Estimates, from a fitted model

Columns: ML-estimated mean atomic volume [Å³]; ML-estimated incompressibility [GPa]
Bi1 O10 S1 Se1 Sn2, 14.06 52
RbMgBr3, 30.7 18.4
Co3 H2 O16 P4 Sr2, 11.46 72
F3 Li1 Mg1, 9.81 85
Ga3 Nd1 Ni1, 17.82 93
Ge4 In1 Ni2 Tb4, 20.0 93
Al1 Ge3 N1, 16.85 90
Tl2B2S5, 21.4 23.7
CdH14C14Br2N2F, 11.87 10.9
Ho1 Si2 W6, 16.11 248
Ba20H19NO4Se, 23.6 27.7
Ag2 B6 H17 N3 O5 S2, 10.02 19.8
La5 Nd1 O10 Zn1 (P2<sub>1</sub>/c, no. 14), 15.77 124
Cr2 F12 S3 Te3, 17.65 18.5
B2 Ca1 Hg2 O9 Se1, 12.63 86
H10 I4 O5 Sn1, 16.54 13.1
Al1 As3 Br3 C3 Cl6, 27.3 8.8
Ca2Al2SiH2O8, 10.86 92
C1 Cs1 F3 O3 S1, 17.94 9.5
Eu2 H4 Ni1, 12.93 48.2
CuRe<sub>2</sub>O<sub>7.5</sub>S<sub>0.5</sub>, 13.52 68
Ba3 Ge2 Sb4 (P2<sub>1</sub>/c, no. 14), 35.3 33.9
Al1 Ba2 Gd1 Te5, 35.0 31.6
C4 Ca1 Ir4, 13.40 208
Mo1 O12 Sm6, 14.40 142
Pb2Zn3(TaO4)2(SiO3)2, 13.07 98
Cs2 H2 I5 O1 Tb1, 34.6 12.5
Na<sub>1.8</sub>Li<sub>0.2</sub>CuPt<sub>3</sub> (P6<sub>3</sub>/mmc, no. 194), 16.73 118
Cl6 Cs2 K1 Sm1, 35.3 17.5
Ce<sub>2</sub>Te<sub>0.94</sub>Se<sub>2.06</sub>, 29.7 56
perovskite ErScO<sub>3</sub>, 12.13 177
As1 H3 O5 Zn1, 10.72 44.2